Rough figures, taken from calculations and perturbed at random.

Note that the approximate HSE06 migration barrier (in all three dimensions) for In$_{i}$ diffusion in zinc-blende ZnS (No. 216, charge state +1) is about 0.44 eV.
Density functional theory with approximate r2SCAN puts the migration barrier (in all three dimensions) for He$_{i}$ diffusion in bixbyite Sc$_{2}$O$_{3}$ (No. 206, charge state 0) at 0.78 eV.
For Ga$_{i}$ diffusion in zircon-type ZrSiO$_{4}$ (No. 141, charge state +1), approximate r2SCAN gives the migration barrier (along [0 0 1]) as about 0.77 eV.
The migration barrier (within the (0 0 1) plane) obtained with approximate HSE06 for Br$_{i}$ diffusion in wurtzite BeO (No. 186, charge state +1) is about 2.54 eV.
Q: What is the approximate r2SCAN migration barrier (within the (1 1 1) plane) for S$_{i}$ diffusion in rock-salt MgO (No. 225, charge state +2)? A: 0.3 eV.
At the approximate r2SCAN level, the migration barrier (along [1 0 1]) for Cr migration by the interstitial mechanism in HfO2 (P21/c, monoclinic, charge +3, unpaired electrons: 3) is 2.32 eV.
As for P migration by the vacancy mechanism in Ge (Fd-3m, diamond-cubic, on Ge's site, paired with a vacancy of Ge, charge -2, unpaired electrons: 1) (remark: At the lowest form or the saddle a carrier is only weakly bound, and spreads over much of the supercell), the migration barrier (in all three dimensions) with approximate HSE06 comes out at about 1.26 eV.
[approximate HSE06] The migration barrier (along [0 0 1]) for He migration by the interstitial mechanism in BeO (P63mc, wurtzite, charge 0) is about 2.02 eV.
Based on approximate r2SCAN, the migration barrier (within the (0 0 1) plane) for diffusion of the Si$_{Al}$-Va$_{Al}$ complex in wurtzite AlN (No. 186, charge state -2) is estimated at about 3.45 eV.
In the case of Mn$_{i}$ diffusion in ordered zinc-blende In$_{0.5}$Ga$_{0.5}$As (No. 115, charge state +2, unpaired electrons: 5), the migration barrier (within the (0 0 1) plane) from approximate r2SCAN is about 0.7 eV.
Within the approximate HSE06 approximation, the migration barrier (along [1 -1 1]) for Cl$_{i}$ diffusion in garnet Y$_{3}$Al$_{5}$O$_{12}$ (No. 230, charge state -1) (remark: In r2SCAN a form with the displaced host atom further from the guest, or the host further rearranged, lies up to 0.7 eV below the lowest compact form) takes the value about 1.2 eV.
Property: migration barrier (along [0 0 1]); system: Li$_{i}$ diffusion in rutile SnO$_{2}$ (No. 136, charge state +1); approximate HSE06 value: about 0.55 eV.
Next is H migration by the interstitial mechanism in TiC (Fm-3m, rock-salt), where approximate r2SCAN puts the migration barrier (in all three dimensions) at about 0.59 eV.
